Surrogate-model predictions

According to ML-predicted HSE06 hybrid DFT, the Si–Co complex (Si(O)–Coᵢ) in monoclinic HfO₂ (space group P2₁/c) has an Eb (energy cost of separating the pair) for neutral pair from neutral constituents of 2.36 eV.